Crystal	Symmetry	System	Method	Remark	Valence band maximum below the vacuum level [eV]
Cs2B6H6	Fm-3m	(110) surface	ML-DFT (r2SCAN)	-	6.1
NdAl₃O₆	Ia-3	(111)-oriented surface	ML-DFT (r2SCAN)	4f levels left out	6.2